Machine-learning estimates, not calculations

Crystal & Theory & Remark & Work of separation [J/m2] \\
\hline
pyrite-type PdAs$_2$(110) with a cubic CoGa(110) overlayer & ML-r2SCAN+rVV10 & - & 1.97 \\
P42/mnm IrO2(110) on P-4m2 CdZnTe2(100) [zincblende (110)] & ML-r2SCAN+rVV10 & this method failed a lab check: work of separation & 1.52 \\
R-3c Zr3O(0001) on Pnma GeS(100) & ML-r2SCAN+rVV10 & this method failed a lab check: work of separation & 2.97 \\
P63/mmc Hf2S(10-12) on I4/mmm Ca4Sb2O(001) & ML-r2SCAN+rVV10 & this method failed a lab check: work of separation & 1.46 \\
hexagonal Pt$_2$B(0001) with a cubic LaMg$_2$(100) overlayer & ML-r2SCAN+rVV10 & - & 3.32 \\
hexagonal V$_2$AlC(0001) with a monoclinic Pt$_3$Si(10$\bar{1}$) overlayer & ML-r2SCAN+rVV10 & - & 4.6 \\
MgB-terminated MgB$_2$(10$\bar{1}$4) with a Ce(111) overlayer & ML-r2SCAN+rVV10 & this method has passed no lab check, and failed one on pairs that react & 2.92 \\
fluorite CaF$_2$(110) with a fcc Pt(100) overlayer & ML-r2SCAN+rVV10 & this method failed a lab check: work of separation & 0.56 \\
rock-salt NaI(100) with an orthorhombic GeAsSe(001) overlayer & ML-r2SCAN+rVV10 & - & 0.2 \\
Pt(001) on B-ended ScB2(0001) (aluminium diboride structure) & ML-r2SCAN+rVV10 & this method has passed no lab check, and failed one on pairs that react & 5.12 \\
hcp Os(0001) with an α2-Ti$_3$Al(0001) overlayer & ML-r2SCAN+rVV10 & - & 5.64 \\
MoSi2-type TaNi$_2$(001) with a cubic TiN(100) overlayer & ML-r2SCAN+rVV10 & - & 3.95 \\